CsGaTeS [No. 9] by ML-DFT-r2SCAN => electronic dielectric constant 4.6
amorphous Ti54Sn36Ga10 oxide by ML-r2SCAN+rVV10 (remark: a learned potential made the glass) => density 5.1 g/cm^3
Mg₂Ti₂P₂S₁₁ [No. 62], (301)-oriented surface, from the bulk band edges by ML-r2SCAN+rVV10 => E_vac − E_VBM 6.4 eV
GeSi2O6 [C2/c], Al on Si's site by ML-r2SCAN with HSE06 band edges (remark: further charges may be stable) => charge-state transition level (0/-1) referenced to the VBM 2.3 eV